Predictions of a model fitted to DFT for materials that may not exist (not first-principles results)

We ran ML-r2SCAN+rVV10 on the (211) surface plane of cubic Sc3Ta3Os8Bi2 (Pm-3m, no. 221) and found that its WF is 4.05 eV.
We ran ML-r2SCAN with hybrid band edges on SiO1.22N0.52 on an indium phosphide substrate (remark: a learned potential made the glass; this method failed a lab check) and found that its ΔEc (Si1O1.22N0.52 relative to InP) is 3.88 eV.
We ran ML-r2SCAN meta-GGA on monoclinic BaMgO2 (C2/c, no. 15) and found that its formation energy is -2.78 eV per atom.
We ran ML-r2SCAN+rVV10 on a hexagonal zinc oxide (11-20)/orthorhombic barium chloride (001) junction (remark: this method failed a lab check) and found that its interfacial work of separation is 0.69 J/m².
When a Ga vacancy (V_Ga) in rhombohedral LaGaF6 (R-3m, no. 166) is calculated with ML-r2SCAN with HSE06 band edges (remark: further charges may be stable), the (+1/0) thermodynamic transition level above the valence band edge is 1.73 eV.
We ran ML-r2SCAN+U on monoclinic C2H7FeO8P (P21/c, no. 14) (at T = 300 K) and found that its κ_lat without phonon-isotope scattering is 1.76 W m⁻¹ K⁻¹.
When amorphous (In2O3)0.6(ZnO)0.4 is calculated with ML-r2SCAN+rVV10 (remark: a learned potential made the glass), the density is 6.66 g cm⁻³.
When the (001) surface plane of monoclinic Mg7Zn16MnS24 (Pm, no. 6) is calculated with ML-r2SCAN meta-GGA, the surface energy per unit area is 0.62 J/m².
We ran ML-r2SCAN meta-GGA on orthorhombic Zr16Si12Ni9Ag3Hg6 (Amm2, no. 38) and found that its estimated bandgap is 0.00 eV.
We ran ML-r2SCAN+rVV10 on amorphous As22Te9Se69 (remark: a learned potential made the glass) and found that its Young modulus is 14.0 GPa.
When orthorhombic Ag2SnSeO6 (Pnn2, no. 34) is calculated with ML-HSE06+D3, the estimated bandgap is 1.71 eV.
When monoclinic RbNaPuS3 (P21/m, no. 11) is calculated with ML-r2SCAN+rVV10, the electron band mass is 12.1 m₀.